Surrogate-model predictions

With estimated HSE06 hybrid DFT, we obtain for a defect pair of Be substituting for Hf and Nb substituting for Hf in baddeleyite-type hafnium oxide a complex binding energy for Be_Hf[-2] + Nb_Hf[0] ⇌ (Be_Hf-Nb_Hf)[-2] (isolated defects minus complex) of 0.22 eV.
Calculations on Ba on Y's site next to Sb on Y's site in cubic Y2O3 (Ia-3) with ML-estimated HSE06 hybrid DFT yield a complex binding energy for Ba_Y[-1] + Sb_Y[0] ⇌ (Ba_Y-Sb_Y)[-1] (isolated defects minus complex) of 0.27 eV.
Calculations on a defect pair of Al substituting for Si and an interstitial Cl atom in 4H-silicon carbide (P63mc) with surrogate HSE06 hybrid DFT yield a complex binding energy for Al_Si[-1] + Cl_i[-1] ⇌ (Al_Si-Cl_i)[-2] (isolated defects minus complex) of 0 eV.
Calculations on a defect pair of Ti substituting for Ga and W substituting for Ga in beta-gallium oxide (C2/m) with ML-HSE06 hybrid DFT yield a complex binding energy for Ti_Ga[+1] + W_Ga[+2] ⇌ (Ti_Ga-W_Ga)[+3] (isolated defects minus complex) of -0.68 eV.
Calculations on Sb on Ga's site next to Sn on Ga's site in zinc-blende GaAs (F-43m) with ML-HSE06 hybrid DFT yield a complex binding energy for Sb_Ga[+2] + Sn_Ga[+1] + e⁻ ⇌ (Sb_Ga-Sn_Ga)[+2] (isolated defects minus complex) of -0.41 eV.
Calculations on a defect pair of P substituting for N and an interstitial Co atom in alpha-gallium nitride with ML-HSE06 hybrid DFT yield a complex binding energy for P_N[+1] + Co_i[+2] ⇌ (P_N-Co_i)[+3] (isolated defects minus complex) of 0.46 eV.
Calculations on a defect pair of Mg substituting for Zn and an interstitial N atom in wurtzite zinc oxide with ML-predicted HSE06 hybrid DFT yield a complex binding energy for EF at midgap (isolated defects minus complex) of 0.24 eV.
Calculations on a defect pair of Y substituting for B and a N monovacancy in hexagonal boron nitride with estimated HSE06 hybrid DFT yield a complex binding energy for Y_B[0] + V_N[-1] ⇌ (Y_B-V_N)[-1] (isolated defects minus complex) of 4.15 eV.
With surrogate HSE06 hybrid DFT, we obtain for a defect pair of a substitutional S dopant and an interstitial F atom in diamond cubic silicon a complex binding energy for EF at the VBM (isolated defects minus complex) of 0.42 eV.
Calculations on a defect pair of F substituting for O and Ga substituting for Ce in fluorite ceria with ML-predicted HSE06 hybrid DFT yield a complex binding energy for F_O[+1] + Ga_Ce[-1] ⇌ (F_O-Ga_Ce)[0] (isolated defects minus complex) of 0.5 eV.
Calculations on a defect pair of O substituting for Ge and an interstitial Na atom in zinc-blende Si0.5Ge0.5 (F-43m) (ordered alloy structure) with ML-predicted HSE06 hybrid DFT yield a complex binding energy for O_Ge[-1] + Na_i[+1] ⇌ (O_Ge-Na_i)[0] (isolated defects minus complex) of 1.25 eV.
With ML-HSE06 hybrid DFT, we obtain for a defect pair of Ge substituting for Be and Sr substituting for Be in alpha-beryllium oxide a complex binding energy for Ge_Be[-2] + Sr_Be[-2] ⇌ (Ge_Be-Sr_Be)[-4] (isolated defects minus complex) of 0.22 eV.
Calculations on a defect pair of As substituting for P and Y substituting for In in zinc-blende indium phosphide (F-43m) with estimated HSE06 hybrid DFT yield a complex binding energy for neutral pair from neutral constituents (isolated defects minus complex) of -0.02 eV.
Calculations on a defect pair of Ca substituting for In and W substituting for In in bixbyite indium oxide (Ia-3) with ML-estimated HSE06 hybrid DFT yield a complex binding energy for Fermi level at the host's own trapped hole's level (isolated defects minus complex) of 0.61 eV.
With ML-HSE06 hybrid DFT, we obtain for a defect pair of As substituting for Zr and an interstitial vanadium atom in monoclinic zirconia a complex binding energy for As_Zr[+1] + vanadium_i[+1] ⇌ (As_Zr-vanadium_i)[+2] (isolated defects minus complex) of 1.11 eV.
Calculations on a defect pair of Mo substituting for Hf and an interstitial Ni atom in hafnon (hafnium silicate) with ML-HSE06 hybrid DFT yield a complex binding energy for Mo_Hf[+2] + Ni_i[+1] ⇌ (Mo_Hf-Ni_i)[+3] (isolated defects minus complex) of -0.63 eV.
Calculations on a defect pair of P substituting for Si and an interstitial vanadium atom in β-silicon nitride with surrogate HSE06 hybrid DFT yield a complex binding energy for neutral pair from neutral constituents (isolated defects minus complex) of 3.15 eV.
Calculations on Te on Ge's site next to interstitial Na in diamond-cubic Ge (Fd-3m) with estimated HSE06 hybrid DFT yield a complex binding energy for Te_Ge[+2] + Na_i[+1] + 2 e⁻ ⇌ (Te_Ge-Na_i)[+1] (isolated defects minus complex) of 0.13 eV.
Calculations on a defect pair of F substituting for O and an interstitial Cr atom in α-alumina with estimated HSE06 hybrid DFT yield a complex binding energy for F_O[+1] + Cr_i[+1] ⇌ (F_O-Cr_i)[+2] (isolated defects minus complex) of -0.29 eV.
With ML-HSE06 hybrid DFT, we obtain for a defect pair of S substituting for Sb and an interstitial Co atom in gallium antimonide-I a complex binding energy for S_Sb[-1] + Co_i[+1] ⇌ (S_Sb-Co_i)[0] (isolated defects minus complex) of 0.61 eV.
Calculations on Ba on W's site next to La on W's site in 2H-WSe2 (P63/mmc) with ML-HSE06 hybrid DFT yield a complex binding energy for neutral pair from neutral constituents (isolated defects minus complex) of 1.6 eV.
With surrogate HSE06 hybrid DFT, we obtain for a defect pair of Sn substituting for Al and an interstitial H atom in wurtzite aluminum nitride a complex binding energy for neutral pair from neutral constituents (isolated defects minus complex) of 3.39 eV.
Calculations on S on O's site next to Zn on Ge's site in rutile GeO2 (P42/mnm) with ML-HSE06 hybrid DFT yield a complex binding energy for neutral pair from neutral constituents (isolated defects minus complex) of 2.26 eV.
Calculations on a defect pair of Ag substituting for Zr and C substituting for O in ordered Hf0.5Zr0.5O2 (Pc) (ordered alloy structure) with ML-estimated HSE06 hybrid DFT yield a complex binding energy for Ag_Zr[-3] + C_O[+2] ⇌ (Ag_Zr-C_O)[-1] (isolated defects minus complex) of 2.3 eV.